Machine-learning estimates, not calculations

Crystal  Space group  Case  Functional  Remark  Result
germanium  -  first-neighbour pair formed by S at a site normally held by Ge and one Te atom in place of a host Ge atom  ML-HSE06  shallow levels aren't counted  +2/0 level, VBM-referenced 0.65 eV
zinc-blende GaP  -  extra Fe atom between lattice sites directly beside Li substituting for Ga  surrogate HSE06  shallow levels aren't counted  transition level below conduction band (0/-1) 1.82 eV
SiC  -  0 state of Ru_Si + V_Si complex, 4H  ML-r2SCAN  -  hopping barrier for long-range diffusion 4.99 eV
wurtzite BeO  P63mc  vacancy of O next to interstitial N  ML-estimated HSE06  -  complex binding energy, v_O(+2) + N_i(+2) → v_O–N_i(+4) -1.48 eV
bixbyite In2O3  Ia-3  Sn on In's site next to Y on In's site  ML-HSE06  -  binding energy when E_F lies at the host's own trapped hole's level 0.02 eV
beta-Ga2O3  -  H interstitial immediately neighbouring Re at a site normally held by Ga  surrogate HSE06  -  stabilization energy of the pair in Re_Ga(0) + H_i(+1) → Re_Ga–H_i(+1) 0.19 eV
monoclinic ZrO2  -  extra, interstitial Co atom beside Sn replacing a Zr atom  ML-HSE06  -  binding energy (positive if they attract) (Sn_Zr(0) + Co_i(+1) → Sn_Zr–Co_i(+1)) 0.23 eV
diamond cubic Si  -  Pd on Si's site next to Se on Si's site  ML-HSE06  -  E_B (neutral) 1.53 eV